crystal, symmetry, theory, bulk modulus B [GPa]
HgIn3Ir, Pm-3m, ML-r²SCAN, 89
N4Na9PaSe, I41md, ML-r²SCAN, 42
BEuFeH2O10P2, C2/c, ML-r2SCAN+U, 98
Co12Fe8MnSi2Tc, Immm, ML-r²SCAN, 216
KNa2O3, Cc, ML-r2SCAN+rVV10, 41
Rb2PtTeSe5, Cmcm, ML-r²SCAN, 21
Ca2Ge9Pt2Si9, I4/mmm, ML-r²SCAN, 90
PdNb4Se8, P63/mmc, ML-r2SCAN+rVV10, 71